Task: estimate the ML-DFT-HSE06 result for Ti3V2MoPt2O15 (R3).
Answer: α_el 43 Å³ per formula unit

Q: What does ML-DFT-HSE06 give for SrInMoCl6 (P-31c)?
A: The α_el is 29 Å³ per formula unit.

Task: estimate the ML-r2SCAN and r2SCAN+rVV10 result for CdI2 (P63mc).
Answer: α_el 14 Å³ per formula unit

Q: What does ML-r2SCAN and HSE06 give for GdSc3(BO3)4 (R32)?
A: The α_el is 22 Å³ per formula unit.

Q: What does ML-DFT-HSE06 give for LaAg3S3 (R-3)?
A: The α_el is 25 Å³ per formula unit.

Task: estimate the ML-DFT-HSE06 result for BaGa2Se2S2 (Cccm).
Answer: α_el 26 Å³ per formula unit

Task: estimate the ML-DFT-HSE06 result for Ca4Mg[In4S6(SH)6](CS3)2 (C2/m).
Answer: α_el 76 Å³ per formula unit

Task: estimate the ML-DFT-HSE06 result for MgSiO3 (C2/c).
Answer: α_el 4.5 Å³ per formula unit

Q: What does ML-DFT-r2SCAN give for Li3GaMo2O6(AsO4)2 (P-1)?
A: The α_el is 28 Å³ per formula unit.

Task: estimate the ML-r2SCAN+U and HSE06 result for Ba2RaF6 (I4/mmm).
Answer: α_el 12 Å³ per formula unit

Q: What does ML-r2SCAN+U+rVV10 and HSE06 give for NaPbI3 (Pnma)?
A: The α_el is 24 Å³ per formula unit.

Q: What does ML-DFT-HSE06 give for Ag2PdF4 (Pbam)?
A: The α_el is 11 Å³ per formula unit.

Q: What does ML-DFT-HSE06 give for Tl2Ni2O7 (C2)?
A: The α_el is 22 Å³ per formula unit.

Q: What does ML-r2SCAN and HSE06 give for Lu2FeTe6Ru2Se2 (P-1)?
A: The α_el is 56 Å³ per formula unit.

Q: What does ML-r2SCAN and HSE06 give for PbF4 (Fdd2)?
A: The α_el is 5.9 Å³ per formula unit.

Q: What does ML-DFT-HSE06 give for BaCaSi3O8 (P21/c)?
A: The α_el is 15 Å³ per formula unit.

Task: estimate the ML-DFT-r2SCAN result for NASICON-type RbHf2(PO4)3.
Answer: α_el 24 Å³ per formula unit

Task: estimate the ML-DFT-r2SCAN result for Ag2ScYS4 (I-4).
Answer: α_el 28 Å³ per formula unit

Q: What does ML-DFT-r2SCAN give for CBi2Nb2O9 (Cmc21)?
A: The α_el is 28 Å³ per formula unit.

Task: estimate the ML-DFT-r2SCAN result for SrB2O4 (P2/c).
Answer: α_el 6.7 Å³ per formula unit

Task: estimate the ML-r2SCAN and r2SCAN+rVV10 result for AgMgAlS3 (Cm).
Answer: α_el 17 Å³ per formula unit

Q: What does ML-DFT-HSE06 give for Cu2AsO3(PO4) (Cm)?
A: The α_el is 14 Å³ per formula unit.

Q: What does ML-DFT-r2SCAN give for SnMoO4 (P213)?
A: The α_el is 12 Å³ per formula unit.

Task: estimate the ML-DFT-r2SCAN result for Ba3Tm2O5Br2 (I4/mmm).
Answer: α_el 29 Å³ per formula unit